Rough figures, taken from calculations and perturbed at random

crystal & space group & system & functional & remark & result \\
\hline
monoclinic HfO2 & P21/c & nearest-neighbor pair of a Zr_Hf substitution and W on the Hf site & approximate HSE06 & some electrons of W_Hf–Zr_Hf(-3) may be the host's own & thermodynamic -1/-3 level above the valence band 5.41 eV \\
α-quartz SiO2 & - & C_Si substitutional defect and a single Si vacancy side by side & approximate HSE06 & C_Si–v_Si(-2) has rearranged away from the named sites; the host may rearrange around C_Si–v_Si(-2); C_Si–v_Si(-2) may not be converged; C_Si–v_Si(-3) may not be converged; C_Si–v_Si can rearrange into a lower defect & location of ε(-2/-3) above the valence band edge 5.28 eV \\
bulk hexagonal BN & - & aluminum substituting for boron & approximate HSE06 & some electrons of Al_B(-2) may be the host's own & (0/-2) level measured from the valence band maximum 4.87 eV \\
Al2O3 & C2/m & migration of interstitial H, θ-phase, charge -1 & approximate r2SCAN & - & hopping barrier for long-range diffusion (along [0 1 0]) 1.38 eV \\
zinc-blende GaAs & - & N on the As sublattice in the first coordination shell of substitutional Sn on the Ga site & approximate HSE06 & - & binding energy, neutral complex from neutral partners 0.02 eV \\
monoclinic ZrO2 & - & Ge_Zr-Sr_Zr complex & approximate HSE06 & the host may rearrange around Ge_Zr–Sr_Zr(+1); a lower state of Ge_Zr–Sr_Zr(+1) may be missing; the host may rearrange around Ge_Zr–Sr_Zr(0) & transition level above valence band (+1/0) 0.42 eV \\